Machine-learning estimates, not calculations

We ran estimated r²SCAN+rVV10 on anti-Ruddlesden-Popper Na₄OI₂(001) grown on orthorhombic As₂SO₆(001) and found that its work of separation is 0.26 J/m2.
When tetragonal TaRu(101) grown on hexagonal Mg(0001) is calculated with estimated r²SCAN+rVV10, the work of separation is 2.61 J/m2.
We ran estimated r²SCAN+rVV10 on orthorhombic Ti₃B₄(001) grown on tetragonal Mo₂N(100) and found that its work of separation is 3.56 J/m2.
We ran estimated r²SCAN+rVV10 on cubic FeCo(110) grown on tetragonal BiOI(001) (remark: this method failed a lab check: work of separation) and found that its work of separation is 0.8 J/m2.
We ran estimated r²SCAN+rVV10 on P-6m2 MoC(10-11) on Fm-3m Rb2Te(111) (remark: this method failed a lab check: work of separation) and found that its work of separation is 0.57 J/m2.
When Cd(0001) on Zr-ended CaZrO3(010) (orthorhombic perovskite structure) is calculated with estimated r²SCAN+rVV10 (remark: this method failed a lab check: a work of adhesion's change between two substrates), the work of separation is 0.68 J/m2.
We ran estimated r²SCAN+rVV10 on cubic ScSb(100) grown on FeSi-type PdGa(110) and found that its work of separation is 1.7 J/m2.
When hexagonal NbN(101̄1) grown on CaF2-type NiSi₂(111) is calculated with estimated r²SCAN+rVV10, the work of separation is 3.05 J/m2.
When hexagonal Co(101̄1) grown on hexagonal BN(0001) is calculated with estimated r²SCAN+rVV10 (remark: this method failed a lab check: work of separation), the work of separation is 0.36 J/m2.
When F-43m InSb(111)A on P63/mmc Na3Sb(0001) is calculated with estimated r²SCAN+rVV10, the work of separation is 0.71 J/m2.
When C2/m Ni3Sn4(001) on P63/mmc Cr2AlC(0001) is calculated with estimated r²SCAN+rVV10, the work of separation is 3.64 J/m2.
When the HfO₂(001) (baddeleyite type)/Mg(0001) interface is calculated with estimated r²SCAN+rVV10 (remark: this method failed a lab check: a work of adhesion's change between two substrates), the work of separation is 1.12 J/m2.
We ran estimated r²SCAN+rVV10 on orthorhombic BaPd(010) grown on rhombohedral As(0001) and found that its work of separation is 0.8 J/m2.
We ran estimated r²SCAN+rVV10 on hexagonal Hf(101̄0) grown on hexagonal Zn(0001) and found that its work of separation is 2.87 J/m2.
We ran estimated r²SCAN+rVV10 on orthorhombic Nb₂C(201) grown on hexagonal MgB₂(101̄1) and found that its work of separation is 3.41 J/m2.
We ran estimated r²SCAN+rVV10 on cubic Co₂MnGa(110) grown on antiferroelectric PbZrO₃(001) (remark: this method failed a lab check: work of separation) and found that its work of separation is 1.74 J/m2.
When the FeB-type TiB(210)/Rh(001) interface is calculated with estimated r²SCAN+rVV10 (remark: this method has passed no lab check, and failed one on pairs that react), the work of separation is 5.43 J/m2.
We ran estimated r²SCAN+rVV10 on face-centered cubic Rh(111) grown on cubic LaRh₂(111) and found that its work of separation is 3.6 J/m2.
We ran estimated r²SCAN+rVV10 on rhombohedral Sb₂TeSe₂(0001) grown on trigonal BaZnO₂(0001) and found that its work of separation is 0.26 J/m2.
We ran estimated r²SCAN+rVV10 on hexagonal Ti(101̄1) grown on 1:2 ordered perovskite Ba₃MgNb₂O₉(011̄1) (remark: this method failed a lab check: work of separation) and found that its work of separation is 3.1 J/m2.
When Cmmm Ta5B6(010) on Pnnm PtO2(010) is calculated with estimated r²SCAN+rVV10 (remark: this method failed a lab check: work of separation), the work of separation is 4.24 J/m2.
We ran estimated r²SCAN+rVV10 on hexagonal Hf(101̄1) grown on hexagonal Ta₂GaC(0001) and found that its work of separation is 4.54 J/m2.
When 4H SiC(0001)B grown on tetragonal Sr₂ZnN₂(110) is calculated with estimated r²SCAN+rVV10, the work of separation is 1.87 J/m2.
When Pm-3n V3Sn(100) on Fm-3m Al(100) is calculated with estimated r²SCAN+rVV10, the work of separation is 2.84 J/m2.
When stannite-type Cu₂CdSnTe₄(103) grown on cubic NaCl(100) is calculated with estimated r²SCAN+rVV10, the work of separation is 0.17 J/m2.
When Pnma SrCO3(101) on Fm-3m KBr(100) is calculated with estimated r²SCAN+rVV10, the work of separation is 0.28 J/m2.
When Cmmm Nb5B6(010) on Fd-3m Ca2Ta2O7(100) is calculated with estimated r²SCAN+rVV10 (remark: this method failed a lab check: work of separation), the work of separation is 1.25 J/m2.
We ran estimated r²SCAN+rVV10 on tetragonal FeNi(001) grown on NaCl-type LaBi(100) and found that its work of separation is 1.71 J/m2.
When monoclinic TaAs₂(101̄) grown on L12 Ni₃Si(100) is calculated with estimated r²SCAN+rVV10, the work of separation is 3.3 J/m2.
We ran estimated r²SCAN+rVV10 on trigonal AlPO₄(0001) grown on ilmenite-type CaSnO₃(0001) and found that its work of separation is 1.91 J/m2.
When the CuAl2-type Ta₂B(101)/Ce(111) interface is calculated with estimated r²SCAN+rVV10 (remark: this method has passed no lab check, and failed one on pairs that react), the work of separation is 3.58 J/m2.
When Fd-3m Si(111) on I41/a CaZnF4(112) is calculated with estimated r²SCAN+rVV10, the work of separation is 1.84 J/m2.